Estimates, from a fitted model

Columns: ML-estimated thermal conductivity κ [W/(m K)]; ML-estimated mean atomic volume [Å³]
Sc₂Rb₃I₆Cl₃ | 0.59 38
SnIn₂Te | 2.02 35
SnBi₃Ti₅ [No. 193] | 3.11 21
CsSbN₂ | 3.95 23
BAs₀.₇P₀.₃ | 278 13.0
La₀.₇Sr₀.₃RbO₃ | 0.98 18.6
CeSbS₂O | 0.91 21
Zr0.83Ti0.17CoSb | 11.4 18.3